Machine-learning estimates, not calculations

At the ML-estimated HSE06 level, the F–K complex (F_O–K_i) in monoclinic HfO2 (remark: shallow levels aren't counted) shows a transition level above valence band (+2/0) of 5.09 eV.
According to ML-estimated HSE06, B on Ga's site next to La on Ga's site in wurtzite GaN in P63mc has a binding energy (positive if they attract) (B_Ga(0) + La_Ga(0) → B_Ga–La_Ga(0)) of 0.57 eV.
At the estimated HSE06 level, Ca on Al's site next to interstitial Li in alpha-Al2O3 in R-3c (remark: shallow levels aren't counted) shows a transition level above valence band (0/-2) of 7.9 eV.
At the estimated HSE06 level, the B–W complex (B_Al–W_Al) in wurtzite AlN shows a binding energy (positive if they attract) (between neutral defects) of 0.34 eV.